Surrogate-model predictions

compound; theory; remark; work of separation [J/m²]
Cr(100) (Im-3m) on ScPd3(111) (Pm-3m); surrogate r²SCAN+rVV10; -; 2.97
Pt3Ge(101) (I4/mcm) on BaMoO3(100) (Pm-3m); surrogate r²SCAN+rVV10; -; 1.75
CuAl(11-2) (C2/m) on Mn2Au(103) (I4/mmm); surrogate r²SCAN+rVV10; -; 2.52
Fm-3m YB12(100) on Fm-3m Cs2PbCl6(100); surrogate r²SCAN+rVV10; this method failed a lab check: work of separation; 0.43
W(110) (Pm-3n) on Ti(10-10) (P63/mmc); surrogate r²SCAN+rVV10; -; 5.23
V(110)/wurtzite-type ZnO(10−10); surrogate r²SCAN+rVV10; this method failed a lab check: a work of adhesion's change between two substrates; 2.7
SrMg2As2(10-11) (P-3m1) on BaZnF4(010) (Cmc21); surrogate r²SCAN+rVV10; -; 0.5
BaAg2(011) (Imma) on InPO4(001) (Cmcm); surrogate r²SCAN+rVV10; this method failed a lab check: work of separation; 2.6
Ag2O3(110) (Fdd2) on Rh2O3(001) (Pbcn); surrogate r²SCAN+rVV10; -; 1.9
R-3m As(0001) on P-1 Bi4O7(010); surrogate r²SCAN+rVV10; this method failed a lab check: work of separation; 0.32
Ti2O(01-11) (P-3m1) on NbBO4(110) (I41/amd); surrogate r²SCAN+rVV10; this method failed a lab check: work of separation; 2.45
Cu(100) (Fm-3m) on AgTcO4(101) (I41/a); surrogate r²SCAN+rVV10; this method failed a lab check: work of separation; 1.4